Source of all values: a machine-learned model estimating the named method's output, not calculations or measurements. Some random noise has been added.

Note on a single Pt interstitial bound to a single Mg3V defect in Ge (Fd-3m) (remark: all defects neutral): interstitial trapping energy with surrogate HSE06 is 2.3 eV.
Surrogate HSE06 | the nearest-neighbour configuration of substitutional Se on the Ge site and a single vanadium interstitial in SiGe | neutral complex binding energy | 0.8 eV
[surrogate r2SCAN+rVV10] The relaxed work of separation (impurity left on the energetically preferred surface) for a film of Re(0001) on Ta-ended Ta2B(001) (CuAl2 structure) with Mn at 11.0 atoms per nm² at the interface (remark: this method has passed no lab check, and failed one on pairs that react) is 5.1 J/m2.
Surrogate r2SCAN predicts the relaxed film-substrate work of separation for the Ag(001)/ZrO2(101) (tetragonal zirconia structure) interface with a sheet density of 1.3e15 S atoms per cm² (remark: not checked against measurements) to be about 0.2 J/m².
With the surrogate r2SCAN functional, the interface segregation energy (referenced to the dopant inside the semiconductor, negative if the best interface site attracts it) for Be on a host lattice site at the buried interface of Y3Au2-covered Si(001) (remark: an idealized interface) works out to -1.97 eV.
